Surrogate-model predictions (not simulated directly):

At the ML-r²SCAN level, a (110)-oriented surface of Ba5NiSn2 intermetallic in Pbam shows a work function of 2.16 eV.

At the ML-r²SCAN level, a (10-10)-oriented surface of sodium calcium niobium oxide (Na2CaNbO4) in P31c shows a work function of 2.57 eV.

According to ML-r²SCAN, a (112)-oriented surface of holmium nickel boride (HoNi4B) in P1 has a work function of 4.15 eV.

According to ML-r²SCAN+rVV10, a (01-13)-oriented surface of Cs2ZnInBi2 intermetallic in P3m1 has a work function of 2.84 eV.